# Output of a DFT surrogate for known or invented materials

When Ga2MoZr8Mn (Cccm, No. 66) is calculated with ML-r²SCAN, the cohesive energy is 5.2 eV/atom. We ran ML-r²SCAN on AlAgScMg (F-43m, No. 216) and found that its interband ε2 (0.5 eV) is 14.